Machine-learning estimates, not calculations

compound  theory  remark  work of separation [J/m²]
tetragonal Pt₃Ge (101)/rhombohedral YOF (0001) interface  surrogate r2SCAN+rVV10  this method failed a lab check: work of separation  0.45
Sr (001) in contact with Li₂O (111) (antifluorite structure)  surrogate r2SCAN+rVV10  this method failed a lab check: a work of adhesion's change between two substrates  0.27
cubic HfN (100)/trigonal BaMg₂P₂ (0001) interface  surrogate r2SCAN+rVV10  this method failed a lab check: work of separation  1.02
hexagonal PbI₂ (0001) [4H polytype]/rhombohedral Sr₂NI (0001) interface  surrogate r2SCAN+rVV10  -  0.14
Au (111) in contact with MgF₂ (101) (rutile structure)  surrogate r2SCAN+rVV10  this method failed a lab check: a work of adhesion's change between two substrates  0.46
tetragonal K₂PtCl₄ (201)/cubic LiCl (100) interface  surrogate r2SCAN+rVV10  -  0.24
Os(0001) on LiCl(001) (rock salt structure)  surrogate r2SCAN+rVV10  this method failed a lab check: a work of adhesion's change between two substrates  0.44
cubic LaMg₃ (111)/hexagonal MgMoN₂ (0001) interface  surrogate r2SCAN+rVV10  this method failed a lab check: work of separation  2.36
tetragonal CuAl₂ (211)/hexagonal Os (0001) interface  surrogate r2SCAN+rVV10  -  4.36
cubic HoHg (110)/cubic VTc (110) interface  surrogate r2SCAN+rVV10  -  3.14
cubic Ir₂P (111)/tetragonal Ga₂Te₅ (100) interface  surrogate r2SCAN+rVV10  this method failed a lab check: work of separation  1.8
P63/m Nb3Se4(10-10) on Ama2 Sr2SnS4(100)  surrogate r2SCAN+rVV10  this method failed a lab check: work of separation  1.28
tetragonal Ti₅Si₄ (001)/orthorhombic VB (010) interface  surrogate r2SCAN+rVV10  -  4.82
tetragonal Ta₂B (001)/orthorhombic FeP₂ (101) interface  surrogate r2SCAN+rVV10  this method failed a lab check: work of separation  5.48
orthorhombic Bi₂Al₄O₉ (100)/cubic Cu₃TaSe₄ (110) interface  surrogate r2SCAN+rVV10  -  1.23
RuAl (110) in contact with GeO₂ (100) (rutile structure)  surrogate r2SCAN+rVV10  this method failed a lab check: a work of adhesion's change between two substrates  1.86